Machine-learning estimates, not calculations

| Crystal | Functional | Remark | Ideal work of separation [J m-2] |
|---|---|---|---|
| P2/c ZnWO4(010) on F-43m BeS(110) | surrogate r2SCAN+rVV10 | - | 0.8 |
| TiAl-ended Ti3AlN(001) covered by CuZn(110) | surrogate r2SCAN+rVV10 | this method has passed no lab check, and failed one on pairs that react | 2.79 |
| P2/c MgWO4(010) with an I4/m Nb5Se4(100) overlayer | surrogate r2SCAN+rVV10 | this method failed a lab check: work of separation | 0.2 |
| R-3m Y2C(0001) with a Pm-3m SrTl(111) overlayer | surrogate r2SCAN+rVV10 | - | 1.72 |
| Pm-3m HoRh(110) with a P63/mmc PtSn(10-10) overlayer | surrogate r2SCAN+rVV10 | - | 2.33 |
| Pbcn V2C(010) with a P63/mmc Co(10-11) overlayer | surrogate r2SCAN+rVV10 | - | 4.54 |
| R-3m Ba3V2O8(01-12) with a Cmcm Pd3Te2(010) overlayer | surrogate r2SCAN+rVV10 | this method failed a lab check: work of separation | 0.67 |
| Fd-3m ZrW2(110) on Pm-3m ErMg(110) | surrogate r2SCAN+rVV10 | - | 3.6 |
| Fddd TiSi2(010) on Pm-3m NdCd(111) | surrogate r2SCAN+rVV10 | - | 2.54 |
| P63/mmc Lu(0001) with a Pm-3n Nb3Au(100) overlayer | surrogate r2SCAN+rVV10 | - | 3.52 |
| Ca(111) on YSi(010) (CrB structure) | surrogate r2SCAN+rVV10 | this method has passed no lab check, and failed one on pairs that react | 1.21 |
| Pnma TiSi(210) with a P-31c Ti6O(10-10) overlayer | surrogate r2SCAN+rVV10 | - | 3.62 |
| I4/mmm TiGa3(112) with a P-6m2 WN(0001) overlayer | surrogate r2SCAN+rVV10 | - | 4.46 |
| Fm-3m Li3Sb(110) with a Pnma Ca3AsN(100) overlayer | surrogate r2SCAN+rVV10 | - | 0.98 |
| Pm-3m UO3(110) with a F-43m ErAuSn(110) overlayer | surrogate r2SCAN+rVV10 | - | 1.94 |
| R-3c Ti2O3(01-12) with an Im-3m Nb(110) overlayer | surrogate r2SCAN+rVV10 | - | 2.61 |
| P-3m1 BaMg2P2(0001) with a P-3m1 SnSe2(0001) overlayer | surrogate r2SCAN+rVV10 | - | 0.5 |
| P63/mmc AgCoO2(0001) with a Pnma GeSe(100) overlayer | surrogate r2SCAN+rVV10 | - | 1.32 |
| Pmmn Cu3Sn(100) with a Cmcm YSi(001) overlayer | surrogate r2SCAN+rVV10 | - | 1.96 |
| Cmcm NbB(001) with a P42/mnm TaO2(100) overlayer | surrogate r2SCAN+rVV10 | - | 2.17 |
| I4/mmm Hf3Te2(001) with a Pm-3m HoTl(110) overlayer | surrogate r2SCAN+rVV10 | - | 0.92 |
| LaPO4(001) covered by Li(110) | surrogate r2SCAN+rVV10 | this method failed a lab check: a work of adhesion's change between two substrates | 1.1 |
| Cmcm YGe3(010) with an Im-3m Li(110) overlayer | surrogate r2SCAN+rVV10 | - | 2.22 |
| Fm-3m TiN(100) on I-42d CdGeAs2(100) | surrogate r2SCAN+rVV10 | this method failed a lab check: work of separation | 0.9 |